These notes report only estimates from a machine-learned model of what the named methods would give, not calculations or measurements. Some random noise has been added.

Evaluating the work of separation after relaxation for the AgMg(110)/GaN(101̄0) (wurtzite type) interface with Cl impurities at 2.0e14 cm⁻² (remark: this method failed its lab check) with ML-r²SCAN+rVV10 gives 1.2 J/m².
Using ML-r2SCAN, we find that the relaxed interfacial work of separation for a film of Ir(111) on RuO₂(101) (rutile type) with 0.87 ML of B at the interface (remark: not checked against measurements) is about 3.85 J/m².
The entry for Ir(001) on NaF(001) (rock salt type) with a sheet density of 9.6e14 P atoms per cm² where the two meet (remark: not checked against measurements) records the ML-r2SCAN film-substrate work of separation (including relaxation, with the impurity remaining on the surface where it is more stable) as 0.1 J/m².
According to ML-r²SCAN+rVV10, the relaxed adhesion energy (work per area to split the interface, minimized over which surface keeps the impurity) for the interface between Re(0001) and TiO₂(101) (rutile structure) containing O impurities at 1.1e15 cm⁻² (remark: this method failed a lab check: a work of adhesion's change between two substrates) equals 0.4 J/m².
ML-r²SCAN+rVV10 predicts the relaxed work of adhesion for Ni(111) on LaInO₃(100) (orthorhombic perovskite type) with H at 11.7 atoms per nm² between them (remark: this method failed a lab check: a work of adhesion's change between two substrates) to be 1.4 J/m².
If ML-r²SCAN+rVV10 is used for Sn(100) on LiNbO₃(112̄0) (lithium niobate type) with 12.2 atoms of H per square nanometre trapped beneath the film (remark: this method failed a lab check: a work of adhesion's change between two substrates), the resulting relaxed work of adhesion is about 0.5 J/m².
ML-r2SCAN relaxed work of separation for the Re(0001)-on-MoSi₂(001) (molybdenum disilicide type) interface carrying a sheet density of 9.1e14 Mg atoms per cm² (remark: not checked against measurements): 2.22 J/m².
As for Pt(001) on PtCoO₂(112̄0) (delafossite type) with Cl at 1.00 monolayer coverage trapped beneath the film (remark: not checked against measurements), the relaxed work of separation (cost per unit area of detaching the film, with the impurity on the more favourable face) with ML-r2SCAN comes out at 1.36 J/m².
Property: interfacial work of separation (both surfaces relaxed, impurity retained by the one that binds it more strongly); system: the AgMg(110)/TiSi-terminated Ti₅Si₃(101̄1) (Mn5Si3 type) junction incorporating N at 2/3 monolayer coverage (remark: this method has passed no lab check, and failed one on pairs that react); ML-r²SCAN+rVV10 value: 1.8 J/m².
With the ML-r²SCAN+rVV10 functional, the relaxed work of separation (cost per unit area of detaching the film, with the impurity on the more favourable face) for TiN(001) on HfO₂(100) (polar orthorhombic hafnia structure) with an amount of C equivalent to 0.23 ML trapped beneath the film (remark: this method failed a lab check: a work of adhesion's change between two substrates) works out to 1.7 J/m².
The relaxed work of separation (cost per unit area of detaching the film, with the impurity on the more favourable face) obtained with ML-r²SCAN+rVV10 for Au(111) in contact with CoSi(110) (FeSi type) across an interface containing 4.9 atoms of S per square nanometre (remark: this method has passed no lab check, and failed one on pairs that react) is 0.89 J/m².
Entry for Ir(001) bonded to TiN(001) (rock salt type) with 1.00 ML of H in between (remark: this method has passed no lab check, and failed one on pairs that react): ML-r²SCAN+rVV10 relaxed film-substrate work of separation = 1.4 J/m².
What does ML-r²SCAN+rVV10 give for the relaxed work of separation of Au(111) bonded to CoSi(110) (FeSi type) with 7.4 atoms of H per square nanometre in between (remark: this method has passed no lab check, and failed one on pairs that react)? 1.6 J/m².
